Estimated by a model fitted to DFT

estimated HSE predicts that the (Vac_O + Be_Hf) complex in monoclinic HfO2 in P2_1/c, #14 has a binding energy (positive if bound) for Fermi level at the host's own trapped hole's level of 0.93 eV.
estimated HSE predicts that the (Mg_Si + Ag_Si) complex in alpha-quartz O2Si in P3_221, #154 has a binding energy (positive if bound) for (Ag_Si–Mg_Si)⁻⁵ formed from Ag_Si⁻³ + Mg_Si⁻² of -2.84 eV.